Values estimated by a neural network for possibly hypothetical materials (not calculations).

[ML-r²SCAN+rVV10] melt-quenched amorphous La₀.₇₈P₀.₂₂O₁.₇₂ (remark: a learned potential made the glass): per-atom formation energy = -3.52 eV per atom
[ML-r2SCAN meta-GGA] a-Fe₂₆Ti₇₄ (remark: a learned potential made the glass): per-atom formation energy = 0.06 eV per atom
[ML-r²SCAN+rVV10] melt-quenched amorphous C₅₄N₁₄O₁₀Si₂₂ (2.321 g/cc) (remark: a learned potential made the glass): per-atom formation energy = -0.26 eV per atom
[ML-r2SCAN meta-GGA] a-Nb₇Ni₅₁Ti₁₉Zr₂₃ (remark: a learned potential made the glass): per-atom formation energy = -0.25 eV per atom
[ML-r²SCAN+rVV10] melt-quenched amorphous P₁₆S₁₅Te₆₉ (remark: a learned potential made the glass): per-atom formation energy = 0.10 eV per atom
[ML-r²SCAN+rVV10] melt-quenched amorphous As₅₁Se₁₈Te₃₁ (remark: a learned potential made the glass): per-atom formation energy = 0.08 eV per atom
[ML-r²SCAN+rVV10] melt-quenched amorphous As₂₈S₃₂Te₄₀ (remark: a learned potential made the glass): per-atom formation energy = 0.04 eV per atom
[ML-r²SCAN+rVV10] melt-quenched amorphous La₀.₉Si₀.₁OxNy (N/(N+O) = 0.39) (remark: a learned potential made the glass): per-atom formation energy = -2.72 eV per atom